Approximate values: calculated results with some random noise added.

Method: approximate r2SCAN; property: segregation energy per defect; structure: the Ru (10-14) grain boundary with O at interstitial site 1; value: about -2.62 eV.
For Ta incorporated on the Zr sublattice next to Ge incorporated on the Zr sublattice in monoclinic ZrO2, the binding energy (positive if they attract) (between neutral defects) expected from approximate HSE06 is 0.75 eV.
Within the approximate HSE06 approximation, the migration barrier (within the (1 0 0) plane) for Fe diffusing interstitially in HfO2 (P21/c, monoclinic, charge state 0, unpaired electrons: 2) takes the value 2.4 eV.
Based on approximate HSE06, the segregation energy (from the interior of Si0.5Ge0.5) for Be in place of Ge or Si at the interface of Si0.5Ge0.5 on Si(001) (1.69×10¹⁴ per cm²) (remark: the alloy is an ordered stand-in) is estimated at about 0.1 eV.
In the case of a C vacancy next to Ti incorporated on the Si sublattice in 4H-SiC (P63mc), the transition level below conduction band (+2/+1) from approximate HSE06 is about 2.1 eV.
As for a ZrNI/ZrNCl van der Waals heterostructure, the electron barrier from the lower sheet into the upper with approximate r²SCAN+rVV10 with HSE06 band edges comes out at 0.04 eV.
Approximate HSE06 predicts the transition level above valence band (0/-2) for C incorporated on the Si sublattice in alpha-quartz SiO2 (remark: some electrons of C_Si(-2) may be the host's own; the host may rearrange around C_Si(-2)) to be about 7.6 eV.
Entry for In in place of Al or Ga at the interface of Al0.5Ga0.5As on GaAs(001) (1.56×10¹⁴ per cm²): approximate HSE06 segregation energy (from the interior of Al0.5Ga0.5As) = -0.01 eV.
Turning to an O vacancy next to F incorporated on the O sublattice in α-BeO, the approximate r2SCAN binding energy (positive if they attract) (F_O(-1) + v_O(0) → F_O–v_O(-1)) amounts to 1.54 eV.
For Si on Hf's site next to Ta on Hf's site in HfO2 (Pca21) (remark: some electrons of Si_Hf–Ta_Hf(-4) may be the host's own; the host may rearrange around Si_Hf–Ta_Hf(-4)), the metastable transition level below conduction band (-3/-4) at the approximate HSE06 level of theory is about 1.07 eV.
As for V(Ti)-mediated Cr(Ti) diffusion in TiN (Fm-3m, rock-salt) (remark: The lowest form has the vacancy as far from the guest as the definition allows, so they may repel, and be kept together only by the definition), the top of the highest hop in which the guest moves with approximate r2SCAN comes out at 2.73 eV.
According to approximate r2SCAN, the segregation energy at the deepest site for hafnium in palladium at 900 K equals about -0.1 eV.
